formula, space group, case, theory, remark, result
Co2FeCu, Fm-3m, -, ML-r²SCAN, -, reflectivity (633 nm) 64.1 %
La3Zr4Ag, P4/mmm, -, ML-r²SCAN, "probably metallic, and in good metals electrons carry most of the heat", κ_min 0.482 W/(m K)
Ca3La3Mg2Zn4Cu2, C2, -, ML-r²SCAN, -, magnon band width 157 meV
YNi4P4, P4_2/nmc, "neutral vacant P site, P-rich chemical potentials", ML-r²SCAN, -, energy of formation with atoms fixed at their unrelaxed positions 1.94 eV
Ca2PaScAs4, P2/m, -, ML-r²SCAN shifted to the HSE06 gap + SOC, -, Δn at 589 nm 0.48
Hf5TaPt6Ga4Sb2, C2, -, ML-r²SCAN, -, crystallographic density Dx 13.2 g/cm³
Nb3Sc4Si, Cm, -, ML-r²SCAN, -, speed of sound (transverse waves) 2.81 km s⁻¹
Ag4Sn2Sb2MoS12, P1, -, ML-r²SCAN+rVV10, -, "predicted smallest direct band-gap energy Eg,dir 0.70 eV"
Ag8HfMo6O24, C2/m, -, ML-r²SCAN shifted to the HSE06 gap, -, α_dir(589 nm) 0.0 per μm
monoclinic tungsten trioxide-structured WO3(001) with an AgMg(110) overlayer, -, -, ML-r²SCAN+rVV10, this method failed a lab check, wetting angle 63 °
Au2V5Sn17O48, C2, -, ML-r²SCANh, -, max. atomic moment 0.66 μ_B
Na8Ta9N18, P-31m, -, ML-r²SCAN, -, imaginary part of the interband dielectric function at 2 eV 2.04